Machine-learning estimates, not calculations

cubic TaC(100)/orthorhombic IrSi(011) was studied in ML-r2SCAN+rVV10, where its work of separation equals 2.12 J/m².

Within ML-r2SCAN+rVV10, Sr-terminated SrZrO$_{3}$(101) with a Zn(0001) overlayer (remark: this method failed a lab check: a work of adhesion's change between two substrates) is found to have a work of separation of 0.89 J/m².

body-centered cubic V(100)/cubic Co$_{2}$MnGa(110) was studied in ML-r2SCAN+rVV10, where its work of separation equals 4.52 J/m².

orthorhombic Y$_{4}$C$_{5}$(010)/orthorhombic Ta$_{5}$B$_{6}$(010) was studied in ML-r2SCAN+rVV10, where its work of separation equals 3.68 J/m².

hexagonal InGaO$_{3}$(0001)/cubic CsPbBr$_{3}$(110) was studied in ML-r2SCAN+rVV10, where its work of separation equals 0.55 J/m².

Within ML-r2SCAN+rVV10, Ta$_{2}$B(101) with a Zr(0001) overlayer (remark: this method has passed no lab check, and failed one on pairs that react) is found to have a work of separation of 4.46 J/m².

PbO(001) with a Na(110) overlayer was studied in ML-r2SCAN+rVV10 (remark: this method failed a lab check: a work of adhesion's change between two substrates), where its work of separation equals 0.31 J/m².

Within ML-r2SCAN+rVV10, cubic LaSn$_{3}$(110)/hexagonal TaSi$_{2}$(10$\bar{1}$0) is found to have a work of separation of 2.45 J/m².

Pm-3m VRh3(110) on Fm-3m CoSi2(110) was studied in ML-r2SCAN+rVV10, where its work of separation equals 4.92 J/m².

Within ML-r2SCAN+rVV10, Imma Zn2SnO4(010) [spinel (110)] on F-43m AlSb(110) is found to have a work of separation of 2.22 J/m².

Within ML-r2SCAN+rVV10, CaF$_{2}$(110) with an Al$_{3}$Sc(111) overlayer (remark: this method failed a lab check: a work of adhesion's change between two substrates) is found to have a work of separation of 0.58 J/m².

Within ML-r2SCAN+rVV10, cubic CoSi$_{2}$(111)/cubic AuZn(111) is found to have a work of separation of 2.2 J/m².

Within ML-r2SCAN+rVV10, orthorhombic WTe$_{2}$(001)/orthorhombic ScSi(111) is found to have a work of separation of 0.67 J/m².

Within ML-r2SCAN+rVV10, cubic ScPt(110)/pyrite CuS$_{2}$(110) is found to have a work of separation of 3.01 J/m².

Within ML-r2SCAN+rVV10, hexagonal close-packed Os(0001)/tetragonal Th$_{2}$N$_{2}$Te(103) (remark: this method failed a lab check: work of separation) is found to have a work of separation of 2.08 J/m².

Within ML-r2SCAN+rVV10, P63/mmc Sm(0001) on Pmmn Ag3Sn(021) is found to have a work of separation of 2.31 J/m².

Within ML-r2SCAN+rVV10, hexagonal Tc(0001)/cubic InSb(111)A (remark: this method failed a lab check: work of separation) is found to have a work of separation of 2.37 J/m².

tetragonal Mo$_{2}$B(101)/cubic PdCu$_{3}$(100) was studied in ML-r2SCAN+rVV10, where its work of separation equals 3.91 J/m².

Sr-terminated SrSnO$_{3}$(010) with an Os(0001) overlayer was studied in ML-r2SCAN+rVV10 (remark: this method failed a lab check: a work of adhesion's change between two substrates), where its work of separation equals 0.89 J/m².

tetragonal Mn$_{2}$Au(001)/hexagonal WC(10$\bar{1}$1) was studied in ML-r2SCAN+rVV10, where its work of separation equals 4 J/m².

Within ML-r2SCAN+rVV10, cubic ThN(100)/full-Heusler Co$_{2}$MnAl(100) is found to have a work of separation of 2.92 J/m².

Within ML-r2SCAN+rVV10, cubic HfW$_{2}$(100)/orthorhombic ZnAs(100) (remark: this method failed a lab check: work of separation) is found to have a work of separation of 3.67 J/m².

Within ML-r2SCAN+rVV10, cubic BaMoO$_{3}$(100)/orthorhombic Rb$_{2}$Se$_{3}$(010) (remark: this method failed a lab check: work of separation) is found to have a work of separation of 0.95 J/m².

rhombohedral SrSn$_{2}$As$_{2}$(0001)/rhombohedral RbSmSe$_{2}$(0001) was studied in ML-r2SCAN+rVV10 (remark: this method failed a lab check: work of separation), where its work of separation equals 0.27 J/m².

P4/mmm NbIr(101) on Fm-3m Pt(100) was studied in ML-r2SCAN+rVV10, where its work of separation equals 5.39 J/m².

Pbcn W2C(010) on P63/mmc V2GaC(0001) was studied in ML-r2SCAN+rVV10, where its work of separation equals 5.46 J/m².

Cmcm Y3Ge4(001) on C2/m NbTe2(20-1) was studied in ML-r2SCAN+rVV10, where its work of separation equals 1.09 J/m².

face-centered cubic Al(100)/orthorhombic CsCuO(100) was studied in ML-r2SCAN+rVV10 (remark: this method failed a lab check: work of separation), where its work of separation equals 0.84 J/m².

Within ML-r2SCAN+rVV10, tetragonal HfH$_{2}$(101)/rhombohedral Al$_{2}$O$_{3}$(01$\bar{1}$2) (remark: this method failed a lab check: work of separation) is found to have a work of separation of 1.18 J/m².

Within ML-r2SCAN+rVV10, tetragonal BaTe$_{2}$(112)/tetragonal BaTiO$_{3}$(110) is found to have a work of separation of 0.96 J/m².

Within ML-r2SCAN+rVV10, Pnma IrSi(010) on P6422 TaSi2(0001) is found to have a work of separation of 3.79 J/m².

Within ML-r2SCAN+rVV10, monoclinic Te$_{2}$O$_{5}$(100)/ilmenite-type CaSnO$_{3}$(0001) is found to have a work of separation of 0.89 J/m².